Estimated by a model fitted to DFT

1. MgB2(10-11)/YAg(110) interface: ML-predicted r2SCAN+rVV10 interface separation energy 2.39 J/m2
2. Y4C5(010)/PrCd(100) interface: ML-predicted r2SCAN+rVV10 interface separation energy 2.35 J/m2